Properties predicted by machine learning for materials that may not exist (not simulated directly)

Ta3HfSb8S24 [No. 43] | ML-r2SCAN | c-axis hole effective mass 4.2 mₑ
AgMnPdO4 [Imma] | ML-r2SCAN+U | c-axis hole effective mass 2.03 mₑ
ZrBa5N4F2 [No. 38] | ML-r2SCAN | c-axis hole effective mass 2.32 mₑ
PaAg2Rb2Te4 [No. 12] | ML-r2SCAN+rVV10 | c-axis hole effective mass 11.7 mₑ
HfK2Br6 [No. 162] | ML-r2SCAN+rVV10 | c-axis hole effective mass 1.13 mₑ
AgLi2SbS4 [No. 121] | ML-r2SCAN | c-axis hole effective mass 1.80 mₑ
Ir3Bi2Li9Na6O15 [No. 14] | ML-r2SCAN | c-axis hole effective mass 4.7 mₑ
Sb2MoBr6 [No. 162] | ML-r2SCAN+rVV10 | c-axis hole effective mass 1.79 mₑ
TlN3O8 [No. 81] | ML-r2SCAN | c-axis hole effective mass 11.7 mₑ
CdRb2KBr5 [No. 140] | ML-r2SCAN+rVV10 | c-axis hole effective mass 3.9 mₑ
FeSr3SbO6 [No. 167] | ML-r2SCAN+U | c-axis hole effective mass 2.58 mₑ
AgYOSe [No. 166] | ML-r2SCAN | c-axis hole effective mass 2.97 mₑ
NbBi4O8Cl [No. 60] | ML-r2SCAN | c-axis hole effective mass 3.2 mₑ
Be2BaAs2 [No. 164] | ML-r2SCAN+rVV10 | c-axis hole effective mass 0.97 mₑ
LiBS2 [No. 122] | ML-r2SCAN | c-axis hole effective mass 0.62 mₑ
MgCaRb2As2 [No. 115] | ML-r2SCAN+rVV10 | c-axis hole effective mass 6.1 mₑ
NiSrF4 [No. 115] | ML-r2SCAN | c-axis hole effective mass 12.3 mₑ
Sn3Mg2O8 [No. 15] | ML-r2SCAN | c-axis hole effective mass 3.5 mₑ
K2TlRh3F12 [R-3m] | ML-r2SCAN | c-axis hole effective mass 14.3 mₑ
Mg2SiB2O7 [P-421m] | ML-r2SCAN | c-axis hole effective mass 6.0 mₑ
ordered BeTe0.5Se0.5 [No. 33] | ML-r2SCAN+rVV10 | c-axis hole effective mass 0.95 mₑ
AgKF4 [No. 140] | ML-r2SCAN | c-axis hole effective mass 8.9 mₑ
Nb3SICl6 [P3m1] | ML-r2SCAN+rVV10 | c-axis hole effective mass 8.1 mₑ
C22H28Br2N4O2PtCr2 [No. 2] | ML-r2SCAN+rVV10 | c-axis hole effective mass 10.5 mₑ
CrBaRbH6 [No. 156] | ML-r2SCAN | c-axis hole effective mass 41 mₑ
IrRbIO6 [No. 149] | ML-r2SCAN | c-axis hole effective mass 21.6 mₑ
HfCa2O4 [No. 55] | ML-r2SCAN | c-axis hole effective mass 2.09 mₑ
VCaSrF6 [No. 163] | ML-r2SCAN+U | c-axis hole effective mass 36 mₑ
CsH3S [No. 26] | ML-r2SCAN+rVV10 | c-axis hole effective mass 2.35 mₑ
ordered Cs0.5Na0.5ZnP [No. 164] | ML-r2SCAN | c-axis hole effective mass 7.2 mₑ
Mn3CrPbO8 [No. 12] | ML-r2SCAN+U | c-axis hole effective mass 2.21 mₑ
SiBPN4 [No. 146] | ML-r2SCAN | c-axis hole effective mass 1.13 mₑ